| compound | space group | method | estimated band gap [eV] |
|---|---|---|---|
| magnesium selenide | R3m | ML-HSE06 | 3.6 |
| RbBrCl2 | R-3m | ML-HSE06 | 3.6 |
| Li2Si6H4O8S2·4H2O | P-1 | ML-HSE06 | 5.8 |
| In2Te2Po | Cc | ML-DD-RSH-CAM with spin-orbit coupling | 1.1 |
| Fr2CaSnBr6 | P21/c | ML-HSE06 with spin-orbit coupling | 3.5 |
| Mg2HgZnS4 | I-4 | ML-HSE06 | 2.9 |
| Rb4PH2I3 | Fmm2 | ML-HSE06 | 3.4 |
| NaU9O23 | C2/c | ML-HSE06 | 2.5 |
| NbCo2Te4Se2 | C2/m | ML-HSE06 | 0.0 |
| KBaUN3 | C2/c | ML-HSE06 | 2.2 |
| Co2RhS4 | Imma | ML-HSE06 | 0.8 |
| BaSrTi2OSe2F2 | I4mm | ML-HSE06 | 0.5 |
| Ca3GdSb3 | Cc | ML-HSE06 | 0.9 |
| CuV4Se8 | F-43m | ML-HSE06 | 0.0 |
| CaGa2Ge2Te3Se4 | P-1 | ML-HSE06 | 1.8 |
| C9H16CdCuNO8 | P-1 | ML-HSE06 | 4.0 |